According to ML-r2SCAN, the (10-10) surface of La2MoO6 in P31c has an ionization potential of 6.2 eV.

At the ML-r2SCAN level, Zn4Sb2Te3 in P-4 shows an electronic permittivity by r2SCAN of 10.

At the ML-r2SCAN+rVV10 level, a-Ge6Se21Te73 (remark: a learned potential made the glass) shows a density of 5.4 g/cm³.

According to ML-r2SCAN+rVV10 with HSE06 band edges, a TlCl (110)/InGaO3 (0001) heterostructure has a valence offset (film less substrate) of 1.5 eV.

At the ML-HSE06 level, mullite-type Mn2O5Pr (remark: 4f levels left out) shows an estimated band gap of 3.2 eV.

According to ML-r2SCAN, the amorphous ZrO2–Ti3Tc interface, interfacial oxygen 4.5 nm⁻² (remark: a learned potential made the glass; this method failed a lab check) has an effective work function of 3.7 eV.

At the ML model of the study of a defect (r2SCAN, against HSE06's band edges) level, Be_i in AsLaTe in Pnma (remark: further charges may be stable) shows a defect's formation energy in mid-gap, under the growth that favours it of 1.7 eV.

According to ML-r2SCAN, Cs2KIrO6 (cesium potassium iridium oxide) in Fm-3m has a mean electron effective mass of 1.5 electron masses.

At the ML-r2SCAN level, Bi10Tl3Se3 (bismuth thallium selenide) in P4/mmm shows a shear modulus of 11 GPa.

According to ML-r2SCAN, As2Co4Ge7SbZr2 in P2_1/m has a shear modulus of 84 GPa.

At the ML-r2SCAN+rVV10 with HSE06 band edges level, ML PdSe2 contacted by Ru (10-11) (remark: this method failed a lab check) shows an electron barrier of 1.1 eV.

At the ML-r2SCAN level, Ti5Ge3 on O-terminated diamond(111) shows an interface energy of -5.7 J/m².

According to ML-r2SCAN, the (102) surface of Ti3Cu4In intermetallic in P4/mmm has a surface energy of 1.8 J/m².

At the ML-r2SCAN level, a neutral O vacancy in Nd2MgRuO6 in P21/c (O-rich) shows a formation energy of 4.7 eV.

At the ML-HSE06 level, CaPr2S4 (calcium praseodymium sulfide) in I-42d (remark: 4f levels left out) shows an estimated band gap of 3.0 eV.

At the ML-r2SCAN level, B2O6W (210) in C2 shows a surface energy of 0.6 J/m².

According to ML-r2SCAN, Co24Fe55Hf21 amorphous alloy (remark: a learned potential made the glass) has a formation energy of 0.0 eV/atom.

At the ML-r2SCAN level, Cu18Sc17InO36 (copper scandium indium oxide) in P-3m1 (remark: without LO-TO splitting) shows a highest zone-center phonon frequency of 750 cm⁻¹.

At the ML-r2SCAN level, TaNi5Pt6 intermetallic in Cmmm shows an estimated band gap of 0.0 eV.

At the ML-HSE06 + spin-orbit coupling level, an In0.125Al0.875Sb/In0.125Al0.5625Ga0.3125As0.5Sb0.5 heterostructure, (001) orientation, at the in-plane lattice constant of GaSb (remark: this method failed a lab check) shows an electron barrier from the first layer into the second of -0.4 eV.

At the ML-HSE06 level, CuInSn2S4 (copper indium tin sulfide) in P2_1 shows an estimated band gap of 1.6 eV.

According to ML-r2SCAN+rVV10, PSe2 in C2 (remark: without LO-TO splitting) has a highest zone-center phonon frequency of 434 cm⁻¹.

According to ML-r2SCAN, the aluminum–mercury anti-site defect pair in Al4As4HgS in R3m (charge: 0) has an energy to exchange two nearby atoms of 0.4 eV.

According to ML-r2SCAN, a-Si0.54Zr0.46O2 (remark: a learned potential made the glass) has a static dielectric constant of 10.

According to ML-HSE06 + spin-orbit coupling, ZnO/Al0.125Ga0.875N on GaN(10−10) (remark: this method failed a lab check) has a hole barrier from the first layer into the second of 0.1 eV.

According to ML-r2SCAN, a-Ge0.6Mg0.35Al0.05O1.625 (remark: a learned potential made the glass) has an estimated gap with tail states of 3.5 eV.

At the ML-r2SCAN level, Mg3LiAu2 in Cmmm shows an estimated band gap of 0.0 eV.

At the ML-r2SCAN with HSE06 band edges level, Cr on Cu's site in Cu3NbSe2S2 in Cmm2 (in the growth that favours it most) (remark: further charges may be stable) shows a formation energy with Fermi level in mid gap of 1.6 eV.

According to ML-r2SCAN with HSE06 band edges, Cr_Zn in As4Ge2SrZn in I-4 (under the most favorable growth conditions for the defect) (remark: further charges may be stable) has a formation energy with Fermi level in mid gap of 0.7 eV.

At the ML-HSE06 level, Br4I2TeTl2 in I4/m shows an estimated band gap of 2.3 eV.

At the ML-r2SCAN+rVV10 with HSE06 band edges level, C2/m TiO(20-1) on I4/mmm SnF4(001) (remark: this method failed a lab check) shows an electron barrier of 0.0 eV.

According to ML-HSE06, thallium tetrachlorozincate in P2_1/m has an estimated band gap of 4.6 eV.